Compound	Theory	Remark	Mean cation coordination number
amorphous silicon potassium boron sodium oxide (Si0.46K0.4B0.09Na0.05O1.28)	ML-r2SCAN+rVV10	a learned potential made the glass	4.93